Ca2MgO2F2 in I4/mmm, at 300 K | ML-DFT-r2SCAN | lattice thermal diffusivity 2.19 mm²/s
TlSr7Rb7Cs2Sb14 in P-4m2, at 300 K | ML-r2SCAN+rVV10 | lattice thermal diffusivity 0.53 mm²/s
PtBSe3 in C2/m, at 300 K | ML-r2SCAN+rVV10 | lattice thermal diffusivity 13.7 mm²/s
YGaTeO6 in R-3, at 300 K | ML-DFT-r2SCAN | lattice thermal diffusivity 3.86 mm²/s
PbV2P4O14 in P-1, at 300 K | ML-r2SCAN+U | lattice thermal diffusivity 0.95 mm²/s
CuFS3 in Pnma, at 300 K | ML-DFT-r2SCAN | lattice thermal diffusivity 0.72 mm²/s
SrCa2O3 in Immm, at 300 K | ML-DFT-r2SCAN | lattice thermal diffusivity 3.54 mm²/s
RhGaSe3 in R3m, at 300 K | ML-r2SCAN+rVV10 | lattice thermal diffusivity 9.0 mm²/s
RbPdF3 in Pm-3m, at 300 K | ML-DFT-r2SCAN | lattice thermal diffusivity 0.87 mm²/s
HgSr2As2 in Ibam, at 300 K | ML-r2SCAN+rVV10 | lattice thermal diffusivity 0.77 mm²/s
Cs2LiGe3Te3O18 in P-1, at 300 K | ML-DFT-r2SCAN | lattice thermal diffusivity 0.94 mm²/s
HgSrBaP2 in Cmc21, at 300 K | ML-r2SCAN+rVV10 | lattice thermal diffusivity 0.90 mm²/s